{"compound": "AuPt₄Mo", "space_group": "Cmmm, orthorhombic", "method": "ML-r2SCAN", "universal anisotropy index (5G_V/GR + KV/KR − 6)": 0.5}
{"compound": "Co₅Sc₂C₄", "space_group": "Fmmm, orthorhombic", "method": "ML-r2SCAN", "universal anisotropy index (5G_V/GR + KV/KR − 6)": 0.9}
{"compound": "TiVN2", "space_group": "R-3m", "method": "ML-r2SCAN", "universal anisotropy index (5G_V/GR + KV/KR − 6)": 0.10}
{"compound": "Rh₇Ag₄In₈Sc₈", "space_group": "P6̄2m, hexagonal", "method": "ML-r2SCAN", "universal anisotropy index (5G_V/GR + KV/KR − 6)": 0.4}
{"compound": "Gd8IrZn2", "space_group": "C2/m", "method": "ML-r2SCAN", "universal anisotropy index (5G_V/GR + KV/KR − 6)": 1.1}
{"compound": "ZnPtBa", "space_group": "Pnma, orthorhombic", "method": "ML-r2SCAN", "universal anisotropy index (5G_V/GR + KV/KR − 6)": 0.4}
{"compound": "Zr₃PtV₂Sc₃", "space_group": "P4̄m2, tetragonal", "method": "ML-r2SCAN", "universal anisotropy index (5G_V/GR + KV/KR − 6)": 0.4}
{"compound": "PtOsMgN", "space_group": "F4̄3m, cubic", "method": "ML-r2SCAN", "universal anisotropy index (5G_V/GR + KV/KR − 6)": 1.1}